1. BeBPd2Pt2 (P-3m1): ML-r2SCAN plasma energy 5.7 eV
2. Ba₂ThPd₃ (Immm): ML-r2SCAN plasma energy 3.2 eV
3. Rb₃PaZn₄Se₂O₁₄ (P1̄): ML-HSE06 predicted energy band gap 4.0 eV
4. β-Al₀.₅In₀.₂₅Ga₁.₂₅O₃/β-AlₓIn₁₋ₓGaO₃ (x = 0.5) on β-In₀.₂₅Ga₁.₇₅O₃(010): an ML model of a dielectric-dependent hybrid + spin-orbit coupling (remark: this method failed a lab check) hole barrier from β-Al₀.₅In₀.₂₅Ga₁.₂₅O₃ into β-Al₀.₅In₀.₅GaO₃ -0.1 eV
5. TlRhSe₂(011̄5) (R3̄m): ML-r2SCAN+rVV10 E_surf 0.6 J m-2
6. Sr₄CaCr₂O₆S₂ (P4̄m2), Cr self-interstitial: ML-DD-RSH-CAM (remark: further charges may be stable) (1+/0) donor level above the valence band 3.1 eV
7. amorphous iron-silicon-boron (57 at.% Fe, 21 at.% Si and 22 at.% B): ML-r2SCAN (remark: a learned potential made the glass) mass per unit volume 6.5 g cm⁻³
8. Ag₂HgVTeS₃ (Cm): ML-r2SCAN+rVV10 hole eff. mass 1.2 m_0